# Neural-network predictions for materials that may not exist (not first-principles results)

SrLa2MnO6 (space group Pmmn), at 300 K | ML-r²SCAN+U | lattice thermal conductivity κl in the absence of isotopic disorder 2.61 W m-1 K-1
Ca4Ti3Si2Ge3 (space group P63mc, no. 186) | ML-r2SCAN meta-GGA | Tr(κL)/3 of the isotopically pure material at 300 K (BTE, r2SCAN functional) 4.0 W m-1 K-1
C12H8N2O6S (space group P-1, no. 2), T/K = 300 | ML-r2SCAN meta-GGA | lattice thermal conductivity κl in the absence of isotopic disorder 1.56 W m-1 K-1
double perovskite Sr2AlNbO6, T/K = 300 | ML-r2SCAN meta-GGA | lattice thermal conductivity κl in the absence of isotopic disorder 8.9 W m-1 K-1
SrLa2O4 (space group Fd-3m, no. 227), T/K = 300 | ML-r2SCAN meta-GGA | lattice thermal conductivity κl in the absence of isotopic disorder 8.5 W m-1 K-1
MgGa2TiO6 (space group Pnna), temperature: 300 | ML-r2SCAN meta-GGA | Tr(κL)/3 of the isotopically pure material at 300 K (BTE, r2SCAN functional) 5.5 W m-1 K-1
Zr3Ni2As4Pt2 (space group P21/c, no. 14) | ML-r2SCAN meta-GGA | Tr(κL)/3 of the isotopically pure material at 300 K (BTE, r2SCAN functional) 2.53 W m-1 K-1
LaBe3Ga2Bi2P7 (space group P-1, no. 2), temperature: 300 | ML-r2SCAN meta-GGA | Tr(κL)/3 of the isotopically pure material at 300 K (BTE, r2SCAN functional) 4.8 W m-1 K-1
Ca7Ta8O27 (space group R3m), at 300 K | ML-r2SCAN meta-GGA | lattice thermal conductivity κl in the absence of isotopic disorder 2.06 W m-1 K-1
CaLaZrN3 (space group P-1, no. 2), T/K = 300 | ML-r2SCAN meta-GGA | lattice thermal conductivity κl in the absence of isotopic disorder 4.5 W m-1 K-1
Au6WO12 (space group R-3, no. 148), T/K = 300 | ML-r2SCAN meta-GGA | lattice thermal conductivity κl in the absence of isotopic disorder 4.6 W m-1 K-1
Be2PdS4 (space group Pc, no. 7) | ML-r²SCAN+rVV10 | Tr(κL)/3 of the isotopically pure material at 300 K (BTE, r2SCAN functional) 15.5 W m-1 K-1
Zn2Pb2Au2Se5 (space group Immm, no. 71), T/K = 300 | ML-r²SCAN+rVV10 | lattice thermal conductivity κl in the absence of isotopic disorder 0.67 W m-1 K-1
BaYInFeO5 (space group P4mm, no. 99), T/K = 300 | ML-r²SCAN+U | lattice thermal conductivity κl in the absence of isotopic disorder 3.3 W m-1 K-1
TmCuO2 (space group R-3m, no. 166), temperature: 300 | ML-r2SCAN meta-GGA | Tr(κL)/3 of the isotopically pure material at 300 K (BTE, r2SCAN functional) 22.1 W m-1 K-1
In7Ga8SbP16 (space group I-42m, no. 121), temperature: 300 | ML-r2SCAN meta-GGA | Tr(κL)/3 of the isotopically pure material at 300 K (BTE, r2SCAN functional) 12.3 W m-1 K-1
RbHgScTe3 (space group Cmcm, no. 63), T/K = 300 | ML-r2SCAN meta-GGA | lattice thermal conductivity κl in the absence of isotopic disorder 0.68 W m-1 K-1
Ba2GeAs2 (space group P21/c, no. 14), T/K = 300 | ML-r2SCAN meta-GGA | lattice thermal conductivity κl in the absence of isotopic disorder 1.73 W m-1 K-1
Ca3Mg2Cu2As4 (space group P-3m1, no. 164), T/K = 300 | ML-r2SCAN meta-GGA | lattice thermal conductivity κl in the absence of isotopic disorder 4.1 W m-1 K-1
RbB4CN3 (space group P63/mmc, no. 194), T/K = 300 | ML-r2SCAN meta-GGA | lattice thermal conductivity κl in the absence of isotopic disorder 51 W m-1 K-1
Sr2GaNbO6 (space group P21/c, no. 14) | ML-r2SCAN meta-GGA | Tr(κL)/3 of the isotopically pure material at 300 K (BTE, r2SCAN functional) 3.9 W m-1 K-1
NaLiB2C2 (space group P-3m1, no. 164), T/K = 300 | ML-r2SCAN meta-GGA | lattice thermal conductivity κl in the absence of isotopic disorder 66 W m-1 K-1
Be3(PO4)2 (space group R3, no. 146), T/K = 300 | ML-r2SCAN meta-GGA | lattice thermal conductivity κl in the absence of isotopic disorder 25.9 W m-1 K-1
MgCdZn2Se4 (space group I-42m) | ML-r²SCAN+rVV10 | Tr(κL)/3 of the isotopically pure material at 300 K (BTE, r2SCAN functional) 7.2 W m-1 K-1